Surrogate-model predictions

the Ga(100) (Cmce)/SiO2(110) (I-42d) interface was studied in ML-predicted r2SCAN+rVV10 (remark: this method failed a lab check: work of separation), where its work of separation equals 1.1 J/m².